Within ML-DFT (r2SCAN), RbInBi2I4O15 in C2, No. 5 is found to have an electronic dielectric constant of 4.09. Within ML-hybrid DFT (HSE06), Ga7AlO12 in P-1, No. 2 is found to have an electronic dielectric constant of 3.49. Li3Ag14FeBr18 in P31m, No. 157 was studied in ML-DFT (r2SCAN), where its ε_∞ (r2SCAN) equals 4.55. CsGeBrF4 in Pnma, No. 62 was studied in ML-HSEsol, where its electronic dielectric constant equals 2.18.